These calculated values have been blurred a little, so none is exact

When Hf on Al's site next to interstitial O in alpha-Al2O3 (space group R-3c) is calculated with approximate HSE06, the binding energy (positive if they attract) (between neutral defects) is 3.56 eV.